Just to confirm, the room-temperature ML-estimated polycrystalline Young's modulus of Fe0.94Ni0.06 is 191 gigapascals.